| compound | symmetry | system | theory | remark | result |
|---|---|---|---|---|---|
| Cu4Y3 | Cmcm | - | ML-r2SCAN | - | Drude plasma energy ħΩ_p 3.0 eV |
| non-crystalline B0.69Al0.26Si0.05O0.195N0.887 | - | - | ML-r2SCAN | a learned potential made the glass | dielectric constant κ (static) 7.4 |
| AgAs2B3S2 | R3 | - | ML-r2SCAN | - | high-frequency dielectric constant ε_∞ (r2SCAN) 9 |
| WB2C2 | Pbam | (001) surface | ML-r2SCAN | - | electron work function 5.1 eV |
| GeMn3 | I4/mmm | neutral vacancy on the Mn sublattice (V_Mn), Mn-rich | ML-r2SCAN | - | formation energy 1.1 eV |
| Hg3S(SH)4 | P-3m1 | - | ML-r2SCAN+D4 | - | heat of formation -0.2 eV atom⁻¹ |
| Ag6LaRa2Rh | C2/m | - | ML-r2SCAN | - | heat of formation -0.2 eV atom⁻¹ |
| Bi7La3O15 | Pm-3m | - | ML-r2SCAN | - | high-frequency dielectric constant ε_∞ (r2SCAN) 5.3 |
| La3Pd5 | Cmcm | - | ML-r2SCAN | - | electrical resistivity at 300 K 59 uOhm cm |
| non-crystalline Ge30Si3Se67 | - | - | an ML model of a learned potential | - | specific mass 3.8 g/cc |
| Ra8MnSn7F32 | R3m | - | ML-r2SCAN+rVV10 | - | m_h* 12 mₑ |
| Dy2O4 | P-3m1 | - | ML-HSE06 | 4f levels left out | predicted bandgap energy 5.0 eV |
| Ge3Mg7 | P6_3mc | - | ML-r2SCAN | - | predicted bandgap energy 0.0 eV |
| In(001) contact to ML PdSe2 | - | - | ML-r2SCAN+rVV10 | - | unrelaxed work of separation W_sep 0.7 J/m2 |
| Al4BaIr | Pmma | (102) slab | ML-r2SCAN | - | electron work function 3.3 eV |
| TiN(100) contact to ML GaSe | - | - | ML-r2SCAN+rVV10 | - | unrelaxed work of separation W_sep 0.6 J/m2 |
| In0.9375Ga0.0625P/AlAs0.8125Sb0.1875 on InP(001) | - | - | ML-HSE06+SOC | this method failed a lab check | valence band offset (first layer relative to the second layer) -0.2 eV |
| NTiV | I-4m2 | (001) slab | ML-r2SCAN | - | surface energy σ 1.9 J/m2 |
| interface of AlxGa1−xAs (x = 0.625) with Zn0.5625Cd0.4375S0.8125Te0.1875 on Si0.25Ge0.75(001) | - | - | ML-HSE06+SOC | this method failed a lab check | conduction band offset (second layer relative to the first layer) -0.6 eV |
| AlGaN2(0001)/LaC2 interface | - | - | ML-r2SCAN with HSE06 band edges | this method failed a lab check | Φ_Bn 0.8 eV |
| interface of LaAlxGa1−xO3 (x = 0.5) with BaxSr1−xTiO3 (x = 0.5) on KNbO3(001) | - | - | an ML model of a dielectric-dependent hybrid+SOC | this method failed a lab check | valence band offset (first layer relative to the second layer) -0.2 eV |
| Li2TeO4 | C2 | - | ML-r2SCANh | - | low-frequency dielectric constant 9 |
| F2GeS | Pnna | - | ML-r2SCAN | - | CBM effective mass 0.6 mₑ |
| Ag2FeBSe4 | I-4 | - | ML-r2SCAN | - | isotope-pure κ_ph at T = 300 K, averaged over directions (BTE, r2SCAN) 0.7 W m⁻¹ K⁻¹ |
| AuSn4Te2Se | P2/m | - | ML-r2SCAN+rVV10 | - | predicted bandgap energy 0.0 eV |
| interface of SrZrO3 with KxNa1−xTaO3 (x = 0.5) on SrTiO3(001) | - | - | an ML model of a dielectric-dependent hybrid+SOC | this method failed a lab check | valence band offset (first layer relative to the second layer) -0.1 eV |
| Rb2Zr3Pd9P7 | P-6 | - | ML-r2SCAN+rVV10 | - | modulus of rigidity 52 GPa |
| AgAu2Ir | Fm-3m | (110) slab | ML-r2SCAN+rVV10 | - | electron work function 5.1 eV |
| Co5In6 | Immm | - | ML-r2SCAN | - | bulk modulus B 98 GPa |
| Fm-3m CaO(100) on R-3m Ca2Pt3O8(0001) | - | - | ML-r2SCAN+rVV10 with HSE06 band edges | - | valence band offset (film relative to the substrate) -0.1 eV |
| Ba2Cl6Mg | P-3 | - | ML-r2SCAN+rVV10 | - | CBM effective mass 0.9 mₑ |
| AlNb3O9 | C2/c | - | ML-HSE06 | - | predicted bandgap energy 5.1 eV |